formula, symmetry, functional, bulk modulus B [GPa]
NaIn₂N₂, #166, ML-r2SCAN+rVV10, 79